Estimated by a model fitted to DFT

At the ML-estimated r²SCAN+rVV10 level, tetragonal MnO2 (100) with a tetragonal CdSnAs2 (110) overlayer shows a work of separation of 1.15 J/m².